Formula & Space group & Case & Method & Remark & Result \\
\hline
Ru(11-20)/single-layer antimonene contact & - & - & ML-r2SCAN+rVV10 & - & unrelaxed work of separation W$_{sep}$ 4.67 J/m2 \\
ScAlN$_{2}$(100) [wurtzite (11-20)]/Sr$_{3}$V$_{2}$O$_{8}$(0001) heterointerface & - & - & ML-r2SCAN+rVV10 with HSE06 band edges & - & valence band discontinuity ΔE$_{v}$ (positive if higher in ScAlN$_{2}$) 3.23 eV \\
HfNi$_{2}$Ga deposited on β-Ga$_{2}$O$_{3}$(100) & - & - & ML-r2SCAN with HSE06 band edges & this method failed a lab check & n-SBH 0.08 eV \\
monoclinic K$_{2}$Pb$_{3}$S$_{4}$ & C2/m, no. 12 & - & ML-r2SCAN+rVV10 & - & m$_{h}$* 0.98 m0 \\
Yb deposited on O-terminated diamond(100) & - & - & ML-DFT-r2SCAN & - & interface energy per unit area -6.22 J/m2 \\
C28H29NO5 & P1 & - & ML-DFT-r2SCAN & - & static relative permittivity 3.76 \\
cubic Y$_{3}$RhAl$_{2}$N & Fd-3m, no. 227 & - & ML-DFT-r2SCAN & - & modulus of rigidity 73 GPa \\
KMnHP3O10 & C2/c & neutral H vacancy, H-rich & ML-r2SCAN+U & - & ΔE$_{f}$ 3.61 eV \\
interface of K$_{0.5}$Ag$_{0.5}$Ta$_{0.5}$Nb$_{0.5}$O$_{3}$ with PbGeO$_{3}$ on a (001) SrTiO$_{3}$ substrate & - & - & an ML model of a dielectric-dependent hybrid with spin–orbit coupling & this method failed a lab check & valence band discontinuity ΔE$_{v}$ (positive if higher in K$_{0.5}$Ag$_{0.5}$Ta$_{0.5}$Nb$_{0.5}$O$_{3}$) -0.43 eV \\
orthorhombic Ba$_{3}$Ni$_{4}$Ge$_{4}$ & Immm, no. 71 & - & ML-DFT-r2SCAN & - & estimated electronic band gap 0.00 eV \\
Bi$_{0.8}$Mg$_{0.2}$O$_{1.4}$ deposited on 4H-SiC & - & - & ML-r2SCAN with hybrid band edges & a learned potential made the glass; this method failed a lab check & conduction band discontinuity ΔE$_{c}$ (positive if higher in Bi$_{0.8}$Mg$_{0.2}$O$_{1.4}$) -0.74 eV \\
Rh(001) on GaPO4(01−12) (berlinite structure) & - & - & ML-r2SCAN+rVV10 & this method failed a lab check & work of interfacial separation per unit area 1.20 J/m2 \\